Predictions of a model fitted to DFT

| Crystal | Space group | System | Functional | Remark | Result |
|---|---|---|---|---|---|
| titanite (calcium titanium silicate) | C2/c | iron on the titanium site (FeTi) | ML-DFT-HSE06 | further charges may be stable | transition level above valence band (+1/0) 0.9 eV |
| BaTi4In3PO10 | P-1 | - | ML-r2SCAN+rVV10 | - | energy of formation -2.7 eV per atom |